Estimates, from a fitted model

# ML-estimated elastic constant C12 [gigapascals]; ML-estimated compression modulus [gigapascals]; ML-estimated average volume per atom [Å³ per atom]
Ho2Zr2O7 is 100 170 13.1
Na3As0.1P4.9O14 is 20 42 12.5
Yb2Zr2Se7 is 30 53 25
molybdenum monocarbide (MoC) is 220 350 10.3
Ti0.94Ta0.06C0.91 is 120 250 10.7
TiSe0.0091C0.9009 is 110 240 10.7
AuHg0.98Al0.02 is 90 90 19.3
Ga4Hg3Se9 is 27 40 25